Machine-learning estimates, not calculations

{"compound": "α-aluminium oxide", "space_group": "R-3c", "system": "Re–F defect pair (Re_Al–F_i)", "method": "ML-predicted hybrid DFT (HSE06)", "remark": "shallow levels aren't counted", "transition level ε(1-/2-) measured from the VBM [eV]": 6.97}
{"compound": "C-type scandium(III) oxide", "system": "La–vacancy defect pair (La_Sc–V_Sc)", "method": "ML-estimated hybrid DFT (HSE06)", "remark": "shallow levels aren't counted", "transition level ε(1+/0) measured from the VBM [eV]": 1.08}
{"compound": "bixbyite indium sesquioxide", "space_group": "Ia-3", "system": "Ta–O defect pair (Ta_In–O_i)", "method": "ML-predicted hybrid DFT (HSE06)", "remark": "shallow levels aren't counted", "transition level ε(2+/0) measured from the VBM [eV]": 1.64}
{"compound": "cubic diamond (carbon)", "system": "Si–Mn defect pair (Si_C–Mn_i)", "method": "estimated hybrid DFT (HSE06)", "remark": "shallow levels aren't counted", "transition level ε(2+/1+) measured from the VBM [eV]": 1.77}